Estimates, from a fitted model

Each compound, then its ML-estimated E_g [eV]
Co(BiO2)2: 2.20
Al<sub>0.2</sub>B<sub>0.8</sub>N: 6.01
Mg<sub>0.4</sub>Ba<sub>1.6</sub>TbInS<sub>5</sub>: 2.90
Zn<sub>0.9</sub>Al<sub>0.1</sub>S: 3.58
CsCu<sub>0.21</sub>Pd<sub>0.79</sub>I<sub>3</sub> (Pnma, No. 62): 0.95
GaP<sub>0.8</sub>Sb<sub>0.2</sub>: 1.79
Mg3S1.4Te0.6Se: 3.49
KSc2Te7As: 0.72